All values below are estimates from a machine-learned model of what the named method would give, not calculations or measurements. Some random noise has been added.

[estimated HSE06] The binding energy (neutral pair relative to its separate neutral parts, positive if bound) for Nb occupying one In site in the first coordination shell of C occupying one Ga site in In0.5Ga0.5As, with In and Ga in alternate (001) planes (the real alloy is mostly random) is 0.4 eV.
Estimated HSE06 predicts the association energy (energy released on pairing, with all species neutral) for cuprite Cu2O with the Mn_i defect sitting right next to Hf at a site normally held by Cu to be 2.5 eV.
With exchange and correlation described by estimated HSE06, the pair binding energy for the Cu interstitial as a nearest neighbour of the vanadium interstitial in zinc-blende GaSb (remark: all defects neutral) is 0.7 eV.
Applied to an extra Zn atom between lattice sites and the C-on-Si substitution side by side in hafnon, HfSiO4, estimated HSE06 gives the binding energy (neutral pair relative to its separate neutral parts, positive if bound) as 2.2 eV.
For the 1NN complex of interstitial Pt with the Co interstitial in Al2O3 (R-3c), we find the estimated HSE06 binding energy (energy released when two neutral defects form a neutral pair) to be 2.3 eV.
Estimated HSE06 | the nearest-neighbour pair of the Zr_i defect and the Nb-on-Ga substitution in GaAs | binding energy (cost of moving the two defects far apart, all species neutral) | 1.2 eV
Next is interstitial Zr and Ru at a site normally held by Sn in adjacent positions in the litharge-type SnO lattice, where estimated HSE06 puts the pair binding energy (neutral charge states, negative if unbound) at 3.6 eV.
The estimated HSE06 result for the association energy (energy released on pairing, with all species neutral) of substitutional Cl on the Se site and the P-on-W substitution side by side in monolayer WSe2 is 2.8 eV.
The binding energy (drop in energy from two distant neutral defects to one neutral pair) that estimated HSE06 assigns to Bi on the Zn sublattice immediately neighbouring one Ta atom in an interstitial position in InGaZnO4 (P2/m) is -0.24 eV.
The binding energy (separated minus paired, all defects neutral) that estimated HSE06 assigns to the nearest-neighbour configuration of Si occupying one O site and Ru occupying one In site in In2O3 is 1.9 eV.
The binding energy (energy released when two neutral defects form a neutral pair) that estimated HSE06 assigns to Cr on the Ce sublattice paired with a single F atom replacing O at nearest-neighbour distance in CeO2 (Fm-3m) is 0.9 eV.
Density functional theory with estimated HSE06 puts the pair binding energy (energy of the isolated neutral defects minus that of the neutral pair) for vanadium substituting for Si with the H interstitial as its nearest neighbour in hafnon, HfSiO4 at 0.92 eV.
In the estimated HSE06 description of the 1NN complex of Br on the O sublattice with the O vacancy in rock-salt MgO, the pair stabilization energy (energy saved by combining two neutral defects into a neutral complex) is about 0.4 eV.
For the nearest-neighbour configuration of Pt on the Ga sublattice and Br at a site normally held by N in wurtzite GaN, estimated HSE06 gives the complex binding energy (sum of the two neutral formation energies minus that of the neutral pair) as about 2.2 eV.
We report the estimated HSE06 complex binding energy (sum of the two neutral formation energies minus that of the neutral pair) for a complex of a single Ti interstitial and the Ti interstitial at nearest-neighbour separation in zinc-blende BAs as about 1.2 eV.
The estimated HSE06 value of the defect-pair binding energy for anatase TiO2 containing one vanadium atom in an interstitial position and a single Ni atom replacing Ti as nearest neighbours (remark: all defects neutral) is 5.01 eV.
The estimated HSE06 result for the association energy (energy released on pairing, with all species neutral) of the nearest-neighbour pair of a single Sb atom replacing S and the B-on-Zn substitution in zinc-blende ZnS is 3.2 eV.
